Estimates, from a fitted model

# ML-estimated c-axis length [Å]; ML-estimated θ_D [kelvins]; ML-estimated highest phonon frequency [cm⁻¹]; ML-estimated thermal conductivity [W/(m K)]; ML-estimated bulk modulus [GPa]
intermetallic NdCo10Mn2 (I4/mmm) = 8.0, 361, 321, 14, 137
holmium rhodium oxide (HoRh4O) (P6/mmm) = 4.83, 322, 406, 15, 196
barium lithium vanadium oxide (Ba4LiV3O12) (P6_3mc) = 12.5, 340, 931, 1.7, 66
ErPCoO (P4/nmm) = 9.4, 366, 544, 10, 133
intermetallic Nd0.74Y0.26 (R-3m) = 20.1, 170, 128, 10, 34.9
F6KMn (R-3) = 9.7, 226, 649, 1.7, 15.7
platinum fluoride (PtF2) (P-3m1) = 4.05, 223, 463, 9, 92
CdNa2Si (P63/mmc) = 10.9, 257, 306, 1.7, 29.8
Si0.02Ge0.98O (R3m) = 8.3, 333, 702, 3.2, 37.1
Ti2B2Rh (P4/mbm) = 3.24, 677, 715, 32, 228
niobium cobalt nitride (NbCoN2) (R-3m) = 13.6, 535, 697, 17, 245
In3NaFeO6 (R-3c) = 12.4, 408, 651, 3.4, 146
neodymium indium iron sulfide (Nd3InFeS7) (P6_3) = 6.2, 265, 375, 1.1, 62
SrFe2As1.42P0.58 (I4/mmm) = 13.0, 297, 338, 3.0, 69
K2PtCl2 (P-3m1) = 8.2, 180, 276, 1.6, 23.8
LiB3Co (I4mm) = 7.1, 776, 992, 28, 149
Na4V5CdBrO15 (P4) = 6.6, 350, 952, 1.5, 45.0
Li14O3Sb6V2 (P-3) = 8.3, 305, 522, 2.1, 41.2
gadolinium ruthenium oxide (GdRuO4) (I4_1/amd) = 8.2, 419, 728, 3.9, 156
intermetallic Ga5La3Ti (P6_3/mcm) = 6.3, 281, 243, 3.7, 71
Nd2C5Pt14 (I4_1/amd) = 7.2, 227, 678, 17, 216
O2RbTb (R-3m) = 20.6, 349, 467, 3.2, 86
MgTe4In2 (I-4) = 13.0, 168, 243, 1.3, 26.1
ytterbium calcium magnesium antimonide (Yb0.24Ca0.76Mg2Sb2) (P-3m1) = 9.1, 261, 260, 2.3, 39.9